Predictions of a model fitted to DFT:

CaNbTaIr2 [P21] by ML-r2SCAN => longitudinal sound speed 4.51 km/s
Ru2GeSb [P-3] by ML-r2SCAN => mean sound speed 3.08 km/s
tetragonal PtNiHf2 [P4/mmm] by ML-r2SCAN => sunlight absorbed by an opaque piece 38.8 %
monoclinic La4SiTe2Se [P2/m] by ML-r²SCAN+rVV10 => Young's modulus 87 GPa
monoclinic SnAuAgBaSe4 [C2] by ML-r²SCAN+rVV10 shifted to the HSE06 gap => refractive index at long wavelengths 2.74
BaAu2Ga2 [I4/mmm] by ML-r2SCAN => cohesive energy 3.52 eV/atom
rhombohedral NiMgS2O8 [R-3] by ML-r²SCAN+U => vibrational free energy (1000 K) -137 meV/atom
trigonal Zn8PdZr3 [P3m1] by ML-r2SCAN => mean sound speed 3.11 km/s